{"compound": "HfBi2SrO6", "space_group": "R3", "method": "ML-DFT-r2SCAN", "total (electronic + ionic) dielectric constant": 31.8}
{"compound": "Ga2Mg2BaN4", "space_group": "Cm", "method": "ML-r2SCANh", "total (electronic + ionic) dielectric constant": 15.4}
{"compound": "Ga8Mg3La2SiN2O17", "space_group": "Pmma", "method": "ML-r2SCANh", "total (electronic + ionic) dielectric constant": 15.4}
{"compound": "gallium monoxide", "space_group": "R-3", "method": "ML-r2SCAN and r2SCAN+rVV10", "total (electronic + ionic) dielectric constant": 7.9}
{"compound": "Sb3AsS6", "space_group": "Pmc21", "method": "ML-r2SCANh", "total (electronic + ionic) dielectric constant": 80}
{"compound": "Y4ZnSi2NiO12", "space_group": "P21", "method": "ML-r2SCAN+U and HSE06", "total (electronic + ionic) dielectric constant": 12.8}
{"compound": "CaZn2C2O7·H2O", "space_group": "Aea2", "method": "ML-DFT-r2SCAN", "total (electronic + ionic) dielectric constant": 7.8}
{"compound": "BFeSiO6", "space_group": "P42nm", "method": "ML-r2SCAN+U and HSE06", "total (electronic + ionic) dielectric constant": 15.7}